These calculated values have been blurred a little, so none is exact.

The (2+/0) defect level above the top of the valence band that approximate DFT-HSE06 assigns to a pair made of the H interstitial and a Sn atom occupying an In lattice site (H_i–Sn_In) in CuAu-I ordered InGaAs2 (No. 115, ordered alloy) is about 0.51 eV.
The approximate DFT-r2SCAN prediction for the (2+/+) defect level above the top of the valence band of a pair made of a Zn atom occupying an Al lattice site and a Cl atom occupying an O lattice site (Zn_Al–Cl_O) in corundum (Al2O3) is about -0.44 eV.
For a pair made of an O vacancy and a N atom occupying an O lattice site (V_O–N_O) in HfO2 (No. 29) (remark: N_O–v_O(+5) may not be converged; a level of N_O–v_O may be missing), approximate DFT-HSE06 gives the (5+/3+) defect level above the top of the valence band as about 0.90 eV.
Based on approximate DFT-r2SCAN, the (7+/6+) defect level above the top of the valence band for a pair made of a W atom occupying an In lattice site and a C atom occupying an O lattice site (W_In–C_O) in bixbyite In2O3 (No. 206) (remark: C_O–W_In(+7) has rearranged away from the named sites; the host may rearrange around C_O–W_In(+7); C_O–W_In(+7) may not be converged; C_O–W_In(+6) has rearranged away from the named sites; the host may rearrange around C_O–W_In(+6); C_O–W_In(+6) may not be converged; a level of C_O–W_In may be missing) is estimated at 0.1 eV.
The value we adopt for the approximate DFT-r2SCAN (-/3-) defect level above the top of the valence band of a pair made of the O interstitial and a B atom occupying a Si lattice site (O_i–B_Si) in β-Si3N4 (No. 176) (remark: the host may rearrange around B_Si–O_i(-3); B_Si–O_i can rearrange into a lower defect) is 2.74 eV.
The approximate PBE0 functional places the (0/-) defect level above the top of the valence band for C on O's site next to Si on Al's site in alpha-Al2O3 (R-3c) at about 5.1 eV.
The approximate DFT-HSE06 result for the (0/-) defect level above the top of the valence band of a Ca atom occupying a Sn lattice site (Ca_Sn) in rutile SnO2 (No. 136) is about 0.80 eV.
What does approximate DFT-r2SCAN give for the (0/-) defect level above the top of the valence band of a pair made of the F interstitial and an Al atom occupying a Si lattice site (F_i–Al_Si) in alpha-quartz SiO2 (remark: Al_Si–F_i(0) can rearrange into a lower defect; Al_Si–F_i can rearrange into a lower defect)? 1.11 eV.
What does approximate DFT-r2SCAN give for the (-/2-) defect level above the top of the valence band of a pair made of a Si atom occupying an As lattice site and a Mg atom occupying a Ga lattice site (Si_As–Mg_Ga) in zinc-blende GaAs (No. 216)? about 1.1 eV.
Modelling Be on C's site next to Sn on C's site in C (Fd-3m) with approximate DFT-HSE06, one finds that the (+/0) defect level above the top of the valence band is about 0.20 eV.
Method: approximate DFT-r2SCAN; property: (+/-) defect level above the top of the valence band; structure: the H interstitial (H_i) in cubic CdTe; value: about 1.10 eV.
Applied to a pair made of a Ca atom occupying an Al lattice site and a C atom occupying an Al lattice site (Ca_Al–C_Al) in α-Al2O3 (No. 167) (remark: the host may rearrange around C_Al–Ca_Al(+2)), approximate DFT-HSE06 gives the (2+/+) defect level above the top of the valence band as 0.64 eV.
The approximate DFT-r2SCAN value of the (-/2-) defect level above the top of the valence band for a pair made of a Zn vacancy and a Li atom occupying a Zn lattice site (V_Zn–Li_Zn) in wurtzite ZnO is 0.37 eV.
Note that the approximate DFT-HSE06 (-/3-) defect level above the top of the valence band for interstitial H next to interstitial O in HfZrO4 (Pc, an ordered alloy) is about 4.13 eV.
For a pair made of a Ta atom occupying a Hf lattice site and a Ga atom occupying a Hf lattice site (Ta_Hf–Ga_Hf) in HfZrO4 (No. 7, ordered alloy), approximate DFT-HSE06 gives the (-/2-) defect level above the top of the valence band as 4.81 eV.
For reference, the approximate PBE0 (3+/2+) defect level above the top of the valence band for a pair made of a Mo atom occupying an In lattice site and a Ga atom occupying an In lattice site (Mo_In–Ga_In) in cubic In2O3 is 2.4 eV.
